ML estimates for real and hypothetical materials (not simulated directly)

With ML-r2SCAN+U, we obtain for trigonal WTlCsCl6 (P312) a CBM effective mass of 8.6 m₀.
With ML-r²SCAN, we obtain for orthorhombic BTa6Mo5 (Immm) a bulk modulus B of 246 GPa.
With ML-r²SCAN, we obtain for orthorhombic Sc7Ge2S2 (Imm2) a predicted bandgap of 0.00 eV.
With ML-r²SCAN, we obtain for hexagonal Ba2Al6N5 (P63/mmc) a rigidity modulus of 66 GPa.
Calculations on a hexagonal WN(0001)/orthorhombic Bi2TeO6(010) Schottky contact with ML-r2SCAN+rVV10 with HSE06 band edges (remark: this method failed a lab check) yield an n-type Schottky barrier height of 0.34 eV.
Calculations on Pm-3m PrHg(100) on R-3m Pt3Te4(0001) with ML-r2SCAN+rVV10 (remark: this method failed a lab check) yield a work of separation W_sep of 2.20 J m⁻².
With ML-GGA-PBEsol, we obtain for Pr3SbTe2 (Immm) a rigidity modulus of 30.3 GPa.
With ML-r2SCAN+rVV10, we obtain for a neutral Te vacancy (V_Te) in monoclinic BiSnNaTe3 (C2/m) (Te-rich) a defect formation enthalpy ΔH_f of 1.88 eV.
With ML-r²SCAN, we obtain for Hf2Sc6Al3Ga2Ni7 (P-4m2) a formation energy of -0.59 eV/atom.
With ML-r²SCAN, we obtain for monoclinic ZnN6 (C2) a formation energy of 0.24 eV/atom.
Calculations on triclinic MoMnC (P-1) with ML-r²SCAN yield a predicted bandgap of 0.00 eV.
Calculations on hexagonal Mo3HgS6 (P-6m2) with ML-r2SCAN+rVV10 yield a formation energy of -0.85 eV/atom.